Machine-learning estimates, not calculations

4H-SiC, first-neighbour pair formed by Fe at an interstitial site and Mg on the Si sublattice by ML-predicted HSE06 (remark: shallow levels aren't counted) → CBM-referenced depth of ε(+2/+1) 3.11 eV